Compound; Space group; Theory; Result
TiC (titanium(IV) carbide); Fm-3m, no. 225; ML-r2SCAN, quasi-harmonic to first order; average linear CTE at room temperature (r2SCAN) 6.0 10⁻⁶/K
La3Ge4; Immm; ML-r²SCAN; average linear thermal expansion coefficient at room temperature 13.2 10⁻⁶/K